Machine-learning estimates, not calculations

ML-predicted DFT-HSE06 run on 4H-silicon carbide, Cl-on-C substitution paired with a vanadium-on-C substitution (remark: shallow levels aren't counted) finished: transition level above valence band (-1/-2) = 3.14 eV